Formula  Functional  Remark  Result
junction between Al0.6875Ga0.3125As and GaAs0.4375Sb0.5625, pseudomorphic on InAs(110)  ML-HSE06 + SOC  this method failed a lab check  VBM of Al0.6875Ga0.3125As relative to GaAs0.4375Sb0.5625 -0.6 eV
Zn0.0625Mg0.9375S0.6875Se0.3125/Hg0.125Mg0.875S on GaAs(110)  ML-HSE06 + SOC  this method failed a lab check  VBM of Zn0.0625Mg0.9375S0.6875Se0.3125 relative to Hg0.125Mg0.875S 0.1 eV
junction between GaAs0.8125P0.1875 and In0.6875Al0.3125As0.1875P0.8125, pseudomorphic on InP(001)  ML-HSE06 + SOC  this method failed a lab check  VBM of GaAs0.8125P0.1875 relative to In0.6875Al0.3125As0.1875P0.8125 0.6 eV
junction between CdS0.625Se0.375 and In0.375Al0.625P, pseudomorphic on Ge(110)  ML-HSE06 + SOC  this method failed a lab check  VBM of CdS0.625Se0.375 relative to In0.375Al0.625P -0.3 eV